Machine-learning estimates, not calculations

YP (100)/Zn (0001) / ML-r2SCAN+rVV10 / work of separation: 1.06 J m⁻²
BaMoO3 (100)/Ag2F (10-10) / ML-r2SCAN+rVV10 / work of separation: 1.89 J m⁻²
Im-3m Nb(110) on Pmn21 Cu2HgSiS4(110) / ML-r2SCAN+rVV10 (remark: this method failed a lab check: work of separation) / work of separation: 2.32 J m⁻²
MoB (001)/Be (10-11) / ML-r2SCAN+rVV10 / work of separation: 4.59 J m⁻²
NaNO3 (0001)/AgCoO2 (0001) / ML-r2SCAN+rVV10 / work of separation: 0.52 J m⁻²
NbPd3 (001)/NaNO3 (11-20) / ML-r2SCAN+rVV10 (remark: this method failed a lab check: work of separation) / work of separation: 1.2 J m⁻²
TaN (10-10) (P-62m)/ThGe (100) / ML-r2SCAN+rVV10 / work of separation: 3.06 J m⁻²
TiIr3 (110)/BiI3 (01-12) / ML-r2SCAN+rVV10 (remark: this method failed a lab check: work of separation) / work of separation: 2.04 J m⁻²
HfTe2 (0001)/TaAs (103) / ML-r2SCAN+rVV10 / work of separation: 0.39 J m⁻²
TiN (100)/CoSn (20-21) / ML-r2SCAN+rVV10 / work of separation: 1.5 J m⁻²
Ta (110) bonded to RhSi (110) / ML-r2SCAN+rVV10 (remark: this method has passed no lab check, and failed one on pairs that react) / work of separation: 4.2 J m⁻²
Hf3AlN (001)/V (100) / ML-r2SCAN+rVV10 / work of separation: 3.79 J m⁻²
Ti3AlC (100)/AgLaOS (001) / ML-r2SCAN+rVV10 (remark: this method failed a lab check: work of separation) / work of separation: 2.58 J m⁻²
tetragonal MoO2 (100)/CuBSe2 (110) / ML-r2SCAN+rVV10 (remark: this method failed a lab check: work of separation) / work of separation: 1.11 J m⁻²
ZrSiSe (001)/Cu2HgGeS4 (001) / ML-r2SCAN+rVV10 (remark: this method failed a lab check: work of separation) / work of separation: 0.31 J m⁻²
Ca3SiO (110)/ZnWO4 (110) / ML-r2SCAN+rVV10 / work of separation: 1.8 J m⁻²